Compound & Space group & System & Method & Remark & Result \\
\hline
La5Si3 on ZnO(10-10) & - & - & ML-r2SCAN & - & γ$_{int}$ -3.50 J/m² \\
monoclinic CsK$_3$Cd$_2$Ge$_2$ & Pm, No. 6 & - & ML-r2SCAN & - & effective mass of a hole (m*$_h$) 1.45 m_0 \\
interface of PbTiO$_3$ with CaSn$_{0.5}$Ge$_{0.5}$O$_3$, (001) orientation, at the in-plane lattice constant of LSAT & - & - & an ML model of a dielectric-dependent hybrid+SOC & this method failed a lab check & valence band offset (PbTiO$_3$ relative to CaSn$_{0.5}$Ge$_{0.5}$O$_3$) 1.98 eV \\
AlB26N27 & Cm & - & ML-r2SCAN+rVV10 & - & ΔE$_f$ -1.39 eV per atom \\
trigonal LaZnAgSe$_2$S & P$\bar{3}$m1, No. 164 & - & ML-HSE06 & - & electronic dielectric constant 6.43 \\
hexagonal LaS$_2$Al(10$\bar{1}$2) & P6$_3$/mmc, No. 194 & - & ML-r2SCAN & - & surface energy 0.55 J/m² \\
Sb(01$\bar{1}$2)/PbI$_2$ monolayer contact & - & - & ML-r2SCAN+rVV10 & - & unrelaxed W$_{sep}$ 0.23 J/m² \\
Ni(111) on Nb-ended Nb2AlC(0001) (211 MAX structure) & - & - & ML-r2SCAN+rVV10 & this method failed a lab check & work of interfacial separation per unit area 5.38 J/m² \\
interface of MgZnO (Mg content 37.5%) with In$_{0.25}$Al$_{0.625}$Ga$_{0.125}$N, (10$\bar{1}$0) orientation, at the in-plane lattice constant of GaN & - & - & ML-HSE06+SOC & this method failed a lab check & valence band offset (Mg$_{0.375}$Zn$_{0.625}$O relative to In$_{0.25}$Al$_{0.625}$Ga$_{0.125}$N) -0.12 eV \\
Na2BiPuSe4 & P2/m & - & ML-r2SCAN & - & direction-averaged phonon thermal conductivity of the isotopically pure crystal at 300 K from the Boltzmann transport equation with r2SCAN 1.67 W/(m K) \\
Ti(SeO3)2 & P21/c & N on O's site, in the growth that favours it most & ML-r2SCAN with HSE06 band edges & further charges may be stable & defect formation enthalpy with the Fermi energy at midgap 3.86 eV \\
a-Sn$_{25.2}$B$_{9.8}$O$_{65}$ & - & - & ML-r2SCAN+rVV10 & a learned potential made the glass & formation energy per atom (E$_{form}$) -1.88 eV per atom \\
triclinic Na$_2$Cu(Se$_5$O$_5$)$_2$·6H$_2$O & P$\bar{1}$, No. 2 & - & ML-r2SCAN+rVV10 & - & effective mass of a hole (m*$_h$) 20.7 m_0 \\
interface of GaSb with Zn$_{0.625}$Mg$_{0.375}$Se$_{0.5625}$Te$_{0.4375}$, (001) orientation, at the in-plane lattice constant of AlSb & - & - & ML-HSE06+SOC & this method failed a lab check & conduction band offset (Zn$_{0.625}$Mg$_{0.375}$Se$_{0.5625}$Te$_{0.4375}$ relative to GaSb) 0.26 eV \\
ZrOs/6H-SiC(0001) & - & - & ML-r2SCAN with HSE06 band edges & this method failed a lab check & n-type SBH 1.09 eV \\
tungsten (W) & - & isolated Sc impurity & ML-r2SCAN & - & dissolution energy from the elemental solute 0.17 eV \\
amorphous tungsten-silicon-nitrogen-hydrogen (54 at.% W, 19 at.% Si, 14 at.% N and 13 at.% H, 2.647 g/cm3) & - & - & ML-r2SCAN+rVV10 & a learned potential made the glass & formation energy per atom (E$_{form}$) 0.24 eV per atom \\
tetragonal AgMg$_2$GaSe$_4$ & I$\bar{4}$2m, No. 121 & interstitial Ag (Ag$_{\mathrm{i}}$) diffusion, ion charge: 1, path: the easiest & ML-HSE06 on a learned potential's paths & - & migration barrier 0.21 eV \\
orthorhombic Mg$_5$Zn$_5$Si$_2$Ge$_2$N$_{12}$(110) & P222$_1$, No. 17 & - & ML-r2SCAN & - & surface energy 1.82 J/m² \\
hexagonal germanium (Ge) & P6$_3$/mmc, No. 194 & substitutional As atom (AsGe) & ML-HSE06 & further charges may be stable & trap level E$_t$ − E$_v$ (0/+1) 0.47 eV \\
monoclinic Y$_{15}$FeO$_{16}$(O$_2$)$_8$ & Cm, No. 8 & - & ML-DD-r2SCANH with spin-orbit coupling & - & predicted band gap 5.10 eV \\
monoclinic ZrTeI & P2$_1$/c, No. 14 & - & ML-rev-vdW-DF2 & - & ΔE$_f$ -0.90 eV per atom \\
monoclinic Zr$_3$Sn$_2$S$_8$ & C2/m, No. 12 & - & ML-HSE06 & - & electronic dielectric constant 9.1 \\
orthorhombic La$_6$Hf$_2$ScNi$_6$Sn$_4$ & C222$_1$, No. 20 & - & ML-HSE06 & - & predicted band gap 0.00 eV \\
rutile-structured SnO$_2$(110)–Mo(110) interface & - & - & ML-r2SCAN+rVV10 with HSE06 band edges & - & n-type SBH -0.38 eV \\
HfSiTe & P4/nmm & Si and Te on each other's sites, charge: 0 & ML-r2SCAN+rVV10 & - & formation energy of a close antisite pair 2.98 eV \\
As6SnSe10 & R3m & - & ML-r2SCAN+rVV10 & without LO-TO splitting & top zone-centre optical mode 245 1/cm \\
a-Al$_{0.5}$Sn$_{0.5}$O$_{1.5}$N$_{0.17}$/Si interface & - & - & ML-r2SCAN with hybrid band edges & a learned potential made the glass; this method failed a lab check & conduction band discontinuity (Al$_{0.5}$Sn$_{0.5}$O$_{1.5}$N$_{0.17}$ minus Si) -0.50 eV \\
hexagonal osmium (Os) & P6$_3$/mmc, No. 194 & isolated Zr impurity & ML-r2SCAN & - & dissolution energy from the elemental solute 0.13 eV \\
amorphous silicon-antimony-tellurium (8 at.% Si, 50 at.% Sb and 42 at.% Te) & - & - & ML-r2SCAN+rVV10 & a learned potential made the glass & formation energy per atom (E$_{form}$) 0.06 eV per atom \\
orthorhombic Sn$_2$V$_3$O$_{10}$ & Pmn2$_1$, No. 31 & - & ML-r2SCAN+U & - & ΔE$_f$ -2.23 eV per atom \\
monoclinic potassium metaphosphate (KPO$_3$) & P2$_1$/c, No. 14 & F substituting for O (FO), in the growth regime where the defect forms most readily & ML-r2SCAN with HSE06 band edges & further charges may be stable & defect formation enthalpy with the Fermi energy at midgap 0.85 eV \\